Rough figures, taken from calculations and perturbed at random

MoS2, Ga atom at an interstitial site in charge state +1, bulk 2H | approximate HSE06 (remark: r2SCAN's barrier changed by -0.12 eV from the smaller supercell to the larger, so it may not be converged in the cell's size) | migration barrier (within the (0 0 1) plane): 1.18 eV
hcp Ti, vacancy-assisted Au on Ti sites (with V_Ti) | approximate r2SCAN | energy barrier for diffusion (excluding formation) (within the (0 0 1) plane): 0.57 eV
BAs (space group F-43m), vacancy-mediated Si diffusion, zinc-blende, on B's site, paired with a vacancy of B, charge -2 | approximate HSE06 | migration barrier (in all three dimensions): 4.34 eV
ZnSe, -3 state of Na_Zn + V_Zn complex, zinc-blende | approximate r2SCAN (remark: The guest and the vacancy have formal charges of one sign, so they may repel, and be kept together only by the definition; In r2SCAN a form with the empty site further from the guest, or the host further rearranged, lies up to 0.2 eV below the lowest compact form; The r2SCAN search in 128 sites also met a path whose top is at only about 1.0 eV) | diffusion barrier (in all three dimensions): 1.17 eV